Estimated by a model fitted to DFT

{"compound": "hexagonal NbAu2(10-11) covered by cubic ScPt(110)", "method": "estimated r2SCAN+rVV10", "work of separation W_sep [J/m^2]": 3.08}
{"compound": "P4/nmm PbClF(001) on Fm-3m NaI(100)", "method": "estimated r2SCAN+rVV10", "work of separation W_sep [J/m^2]": 0.2}